Predictions of a model fitted to DFT for materials that may not exist (not calculations)

When a neutral rhodium vacancy in MgRhCuAu in Pmmm, orthorhombic (rhodium-rich environment) is calculated with ML-r²SCAN, the ΔE_f is 0.93 eV.
When a neutral O vacancy in C9H16B9NO in P-1 (O-rich) is calculated with ML-r²SCAN, the ΔE_f is 4.64 eV.
We ran ML-r²SCAN on a neutral oxygen vacancy in Ba2LuRuO6 in P-31c, trigonal (oxygen-rich environment) and found that its ΔE_f is 4.08 eV.
When a neutral sulfur vacancy in zinc thiochromite (ZnCr2S4) in Fd-3m, cubic (sulfur-rich environment) is calculated with ML-r²SCAN, the ΔE_f is 3.54 eV.